Provenance: each value below was estimated by a machine-learned model emulating the named method, and none was calculated or measured. Some random noise has been added.

The estimated r²SCAN+rVV10 functional places the relaxed work of separation (impurity left on the energetically preferred surface) for the Mo(110)/TaN-terminated ε-Fe2N-type Ta2N(11-21) interface after the addition of titanium at a coverage of 3/4 ML (remark: this method has passed no lab check, and failed one on pairs that react) at 4.80 J m-2.
Entry for the interface between Ir(111) and Sr-terminated orthorhombic perovskite-type SrHfO3(010) containing a sheet density of 1.2e15 oxygen atoms per cm² (remark: this method failed a lab check: a work of adhesion's change between two substrates): estimated r²SCAN+rVV10 interfacial work of separation (both surfaces relaxed, impurity retained by the one that binds it more strongly) = about 1.2 J m-2.
What does estimated DFT-r2SCAN give for the separation energy per unit area (after relaxation, impurity kept on the side that minimizes the energy) of Rh(111)/antifluorite-type Li2O(111) with sulfur impurities at 8.6e14 cm⁻² between film and substrate (remark: not checked against measurements)? 0.39 J m-2.
Based on estimated DFT-r2SCAN, the relaxed work of separation for the Fe(110)/rock salt-type NaCl(110) interface with 9.1e14 atoms/cm² of hydrogen (remark: not checked against measurements) is estimated at 0.18 J m-2.
Estimated r²SCAN+rVV10 work of separation after relaxation for Mo(110) on HfO2(001) (tetragonal zirconia type) with 4.7 atoms of phosphorus per square nanometre where the two meet (remark: this method failed a lab check: a work of adhesion's change between two substrates): about 0.71 J m-2.
Within estimated DFT-r2SCAN, the work of separation (relaxed, with the impurity staying on whichever surface gives the lower energy) for the Fe(110)/rock salt-type NaCl(110) interface after the addition of carbon at a coverage of 1/2 ML (remark: not checked against measurements) comes to 0.6 J m-2.
In estimated r²SCAN+rVV10, the interfacial work of separation (both surfaces relaxed, impurity retained by the one that binds it more strongly) associated with an interface holding carbon at a dose of 1.2e15 cm^-2 between Cu(111) and orthorhombic perovskite-type LaGaO3(100) (remark: this method failed a lab check: a work of adhesion's change between two substrates) is 1.0 J m-2.
[estimated r²SCAN+rVV10] The relaxed film-substrate work of separation for cubic perovskite-type SrMoO3(110) coated with In(101), with 7.2e14 boron atoms per square centimetre at the boundary (remark: this method has passed no lab check, and failed one on pairs that react) is about 1.4 J m-2.
